Rough figures, taken from calculations and perturbed at random

[approximate HSE06] 3C-SiC, B on C's site next to a vacancy of C: fixed-charge binding energy (q = -1) = 0.81 eV